formula & space group & system & functional & remark & result \\
\hline
Ag (111)/Hf-terminated HfB2 (0001) interface & - & - & ML-r²SCAN+rVV10 & this method failed a lab check & interface separation energy 3.31 J m-2 \\
Ba4W3Y7 & Fm-3m & neutral Y vacancy, Y-rich & ML-r²SCAN & - & formation enthalpy 1.45 eV \\
InGaAs (In content 12.5%)/Hg0.125Zn0.125Mg0.75S0.6875Se0.3125 heterojunction, pseudomorphic on InP(001) & - & - & ML-HSE06 + spin-orbit coupling & this method failed a lab check & electron barrier from In0.125Ga0.875As into Hg0.125Zn0.125Mg0.75S0.6875Se0.3125 0.49 eV \\
CaLaCoNbO6 & Pc & - & ML-r²SCAN+U & - & effective mass of electrons 7.6 m0 \\
Cs2AuH2 & P2_1/m & - & ML-r²SCAN+rVV10 & - & predicted band gap 0.00 eV \\
HfZrRhIr & F-43m & - & ML-r²SCAN & - & bulk elastic modulus 193 GPa \\
Zn2PtGe3 & Pmm2 & - & ML-r²SCAN & - & plasma energy 5.49 eV \\
InF3 & R-3c & Zn on In's site & ML-r²SCAN with HSE06 band edges & further charges may be stable & acceptor level (0/−) above E_v 3.02 eV \\
Fr2NaBiI6 & Fm-3m & (331)-oriented surface, from the bulk band edges & ML-r²SCAN+rVV10 & - & ionization potential (IP) 6.03 eV \\
Bi3Ru on amorphous HfO2 with 2 O/nm² between them & - & - & ML-r²SCAN & a learned potential made the glass; this method failed a lab check & effective metal work function 4.68 eV \\
Rb2K4Pd3C6 & P1 & temperature: 300 & ML-r²SCAN & - & κ_L (avg., isotopically pure, 300 K, r2SCAN-BTE) 2.46 W m⁻¹ K⁻¹ \\
Ca2MgTi2Tc2O11 & P-3m1 & - & ML-r²SCAN+U & - & effective mass of holes 4.0 m0 \\